Estimates from a network trained on simulations for known or invented materials (not calculations):

formula  space group  functional  specific heat c$_{v}$ at 298 K [kJ/(kg K)]
Rb$_{2}$SeCl$_{6}$  Fm-3m  ML-r²SCAN+rVV10  0.464
CaFe$_{2}$Sb$_{2}$(TaO$_{4}$)$_{6}$  R-3  ML-r²SCAN+U  0.351
Mg2BN2Br  R-3m  ML-r²SCAN  0.648
Y$_{2}$TiO$_{5}$  P2$_{1}$/c  ML-r²SCAN  0.504
NaSiBO$_{3}$  C2/m  ML-r²SCAN  0.880
ZnMnF$_{4}$  P2$_{1}$/c  ML-r²SCAN+U  0.663
NaGa$_{3}$As$_{2}$Se$_{2}$  P-4m2  ML-r²SCAN  0.347
La$_{2}$MgIn$_{4}$Se$_{8}$S$_{2}$  P2$_{1}$  ML-r²SCAN+rVV10  0.277